{"compound": "trigonal SiO2(01-11) on top of orthorhombic PbBi2S4(001)", "method": "ML-r²SCAN+rVV10 with HSE06 band edges", "band offset VBM(SiO2) − VBM(PbBi2S4) [eV]": -2.79}
{"compound": "C7H6Si4", "space_group": "P2_1/c", "method": "ML-r²SCAN+rVV10", "estimated bandgap [eV]": 3.33}
{"compound": "Sc2InS", "space_group": "R-3m", "method": "ML-HSE06", "estimated bandgap [eV]": 0.00}
{"compound": "KTi2SbO6", "space_group": "Pmm2", "system": "Vac_Ti center, in the growth that favours it most", "method": "ML-r²SCAN with HSE06 band edges", "remark": "further charges may be stable", "defect formation energy E^f for a mid-gap Fermi level [eV]": 2.38}
{"compound": "P3121 GeO2(10-10) on P63mc InN(10-10)", "method": "ML-r²SCAN+rVV10 with HSE06 band edges", "band offset VBM(GeO2) − VBM(InN) [eV]": -2.38}
{"compound": "La6Gd2O11", "space_group": "P-3m1", "method": "ML-r2SCAN", "ε∞ (r2SCAN)": 5.64}
{"compound": "Pd2AgAl", "space_group": "I4/mmm", "method": "ML-r2SCAN", "estimated bandgap [eV]": 0.00}
{"compound": "monolayer Sb2Te3 on CoSi2(111)", "method": "ML-r²SCAN+rVV10", "ideal work of separation (unrelaxed) [J m⁻²]": 0.66}
{"compound": "Mn4AlFe2Sn4Pt", "space_group": "P2221", "method": "ML-r2SCAN", "bulk modulus [GPa]": 89}
{"compound": "PdGa5/ZnO(0001) interface", "method": "ML-r2SCAN", "γ_int [J m⁻²]": 0.46}
{"compound": "Pa-3 MgSe2(110) on Amm2 BaTiO3(010), fit 3", "method": "ML-r²SCAN+rVV10 with HSE06 band edges", "band offset VBM(MgSe2) − VBM(BaTiO3) [eV]": 2.29}
{"compound": "β-Al0.75In0.25GaO3/β-Al0.75Ga1.25O3 on β-Al0.5Ga1.5O3(−201)", "method": "an ML model of a dielectric-dependent hybrid+SOC", "remark": "this method failed a lab check", "band offset VBM(β-Al0.75In0.25GaO3) − VBM(β-Al0.75Ga1.25O3) [eV]": 0.21}